# Machine-learning estimates for known or invented materials (not first-principles results)

With ML-DFT-r2SCAN, we obtain for Ga1 In1 Ir1 La1 in C2/m an interconnect figure of merit ρλ of 17.6 ×10⁻¹⁶ Ω m². Calculations on Ga1 Pd3 in Pm-3m with ML-DFT-r2SCAN yield an interconnect figure of merit ρλ of 9.3 ×10⁻¹⁶ Ω m².